Q: What does ML-r2SCAN+U give for MnGaIrO<sub>6</sub> (space group P4<sub>2</sub>nm)?
A: The plasma frequency is 0.30 eV.

Q: What does ML-r2SCAN give for Ba<sub>6</sub>Mg<sub>2</sub>Zr<sub>3</sub>InGa<sub>3</sub>Cu<sub>3</sub> (space group R3m)?
A: The plasma frequency is 1.63 eV.

Task: estimate the ML-r2SCAN result for Ba<sub>4</sub>Hf<sub>4</sub>Sn<sub>3</sub>BiP<sub>2</sub> (space group R-3m).
Answer: plasma frequency 2.04 eV

Q: What does ML-r2SCAN give for PdP2Te (space group P2/m)?
A: The plasma frequency is 4.55 eV.

Task: estimate the ML-r2SCAN result for Yb<sub>2</sub>Hf<sub>3</sub>B<sub>4</sub>Ir<sub>3</sub> (space group Amm2).
Answer: plasma frequency 2.31 eV

Task: estimate the ML-r2SCAN+rVV10 result for Zr<sub>3</sub>Sc<sub>2</sub>SnSbAs<sub>3</sub> (space group R-3m).
Answer: plasma frequency 2.77 eV

Task: estimate the ML-r2SCAN result for Mn<sub>3</sub>Fe<sub>4</sub> (space group C2/m).
Answer: plasma frequency 2.97 eV

Q: What does ML-r2SCAN give for Tb<sub>2</sub>IrMg<sub>6</sub>Ge<sub>4</sub> (space group R-3m)?
A: The plasma frequency is 3.06 eV.

Q: What does ML-r2SCAN give for Au<sub>9</sub>InSn<sub>2</sub> (space group P-1)?
A: The plasma frequency is 5.61 eV.

Task: estimate the ML-r2SCAN result for LaAu<sub>2</sub>GaH (space group P4/nmm).
Answer: plasma frequency 4.69 eV

Task: estimate the ML-r2SCAN result for Zn<sub>6</sub>In<sub>2</sub>Cu<sub>6</sub>AgAu (space group Cm).
Answer: plasma frequency 6.83 eV

Task: estimate the ML-r2SCAN result for NiLaCu (space group Cmcm).
Answer: plasma frequency 3.85 eV

Task: estimate the ML-r2SCAN result for Sr3Ca2LaAl14Cu4 (space group R-3m).
Answer: plasma frequency 3.65 eV

Q: What does ML-r2SCAN give for ZrFe<sub>4</sub>Al<sub>8</sub> (space group I4/mmm)?
A: The plasma frequency is 3.67 eV.

Q: What does ML-r2SCAN give for Ti<sub>16</sub>GaSi<sub>31</sub> (space group C2)?
A: The plasma frequency is 2.51 eV.

Task: estimate the ML-r2SCAN result for BaSn2RuAu6 (space group R-3m).
Answer: plasma frequency 3.47 eV

Task: estimate the ML-r2SCAN result for NiRh<sub>3</sub>Mn<sub>16</sub>Al<sub>4</sub> (space group P-43m).
Answer: ħω_p (r²SCAN) 1.59 eV

Q: What does ML-r2SCAN give for CoRh<sub>5</sub>Ga<sub>6</sub> (space group Immm)?
A: The plasma frequency is 4.01 eV.

Q: What does ML-r2SCAN give for In<sub>2</sub>Ga<sub>3</sub>Bi (space group C2/m)?
A: The plasma frequency is 5.69 eV.

Task: estimate the ML-r2SCAN result for RhIn<sub>3</sub> (space group P6<sub>3</sub>/mmc).
Answer: plasma frequency 4.52 eV

Task: estimate the ML-r2SCAN result for La<sub>3</sub>Al<sub>4</sub>Si<sub>6</sub> (space group P6/mmm).
Answer: plasma frequency 4.32 eV

Task: estimate the ML-r2SCAN result for ZrZn<sub>2</sub>Sn<sub>2</sub> (space group Pmmn).
Answer: plasma frequency 4.23 eV

Task: estimate the ML-r2SCAN result for YZn<sub>6</sub>Cr<sub>2</sub>Cu<sub>9</sub>Ni<sub>12</sub> (space group Pmm2).
Answer: plasma frequency 2.64 eV

Task: estimate the ML-r2SCAN result for NiPd<sub>2</sub>Pt<sub>6</sub> (space group C2/m).
Answer: plasma frequency 4.91 eV